Surrogate-model predictions

Within ML-predicted HSE06, migration of interstitial nitrogen in Y3Al5O12 [Ia-3d] (garnet, charge -3) is found to have an energy barrier for diffusion (excluding formation) of 1.38 eV. Interstitial Ta diffusion in CaF2 [Fm-3m] (fluorite-type, charge +3) was studied in ML-HSE06, where its energy barrier for diffusion (excluding formation) equals 2.43 eV. Mobile interstitial Au in charge state -1 in zinc-blende InP was studied in ML-estimated r2SCAN, where its migration barrier equals 0.77 eV. The +2 state of the Nb interstitial in SiC (3C) was studied in estimated r2SCAN, where its migration barrier equals 2.21 eV. Within estimated HSE06, the Sb interstitial with charge +1 in ZrO2 (tetragonal) is found to have a hopping barrier for long-range diffusion of 1.27 eV. Within ML-r2SCAN, Ti(i)(+2) in In2O3 (bixbyite) is found to have a diffusion barrier of 1.53 eV. The +2 state of Ti in interstitial configuration in Cu2O (cuprite) was studied in ML-predicted r2SCAN, where its energy barrier for diffusion (excluding formation) equals 0.72 eV. Interstitial H in the -1 charge state in SrTiO3 [I4/mcm] (tetragonal) was studied in surrogate r2SCAN, where its migration barrier equals 0.8 eV.